Learned estimates of DFT results for materials that may not exist (not calculations).

Formula; Symmetry; Method; Room-temperature resistivity [micro-ohm cm]
InCo3Cu3; Cm; ML-r2SCAN meta-GGA; 8
PrOs2; P63/mmc; ML-DFT (PBEsol); 86
Sn2Ni2Mg; C2/c; ML-DFT (PBEsol); 18
Cu2BaSi; P63/mmc; ML-r2SCAN meta-GGA; 23
BPtSi2; P21/m; ML-r2SCAN meta-GGA; 30
CaVP2Pt6Rh4; I4/mmm; ML-r2SCAN meta-GGA; 25
ThSSb; P63/mmc; ML-r2SCAN meta-GGA; 49
Ir3NbMg2; Cmmm; ML-DFT (PBEsol); 15
WIr2La; P4/mmm; ML-PBEsol + spin-orbit coupling; 29
Yb3Ge5; P-62m; ML-r2SCAN meta-GGA; 53
Cu2Si5Ir2Pd; Pmc21; ML-r2SCAN meta-GGA; 29
Ga8Rh3Al3; Immm; ML-r2SCAN meta-GGA; 49